# ML estimates for real and hypothetical materials

Within ML-r2SCAN and HSE06, PtSi15O32 [C2] is found to have an εs of 4.54.
Within ML-r2SCAN and r2SCAN+rVV10, tetragonal Ag2MgSnTe4 [I-42m, No. 121] is found to have an εs of 11.5.